These calculated values have been blurred a little, so none is exact.

Property: conduction-band offset (GaSe minus HfSeS); system: monolayer GaSe stacked on monolayer HfSeS; approximate r2SCAN+rVV10 with HSE06 band edges value: 1.35 eV.
What does approximate r2SCAN+rVV10 with HSE06 band edges give for the conduction-band offset (PbI2 minus WSi2N4) of monolayer PbI2 stacked on monolayer WSi2N4? about -1.4 eV.
For the conduction-band offset (YOBr minus WSeTe) for monolayer YOBr stacked on monolayer WSeTe, the approximate r2SCAN+rVV10 with HSE06 band edges value is 1.1 eV.
Applied to monolayer MoSTe stacked on monolayer WSeS, approximate r2SCAN+rVV10 with HSE06 band edges gives the conduction-band offset (MoSTe minus WSeS) as about 0.5 eV.
With exchange and correlation described by approximate r2SCAN+rVV10 with HSE06 band edges, the conduction-band offset (LaOCl minus CdBr2) for monolayer LaOCl stacked on monolayer CdBr2 is about 1.17 eV.
Approximate r2SCAN+rVV10 with HSE06 band edges puts the conduction-band offset (SnS minus In2Se3-down) for SnS on In2Se3-down at about 0.90 eV.
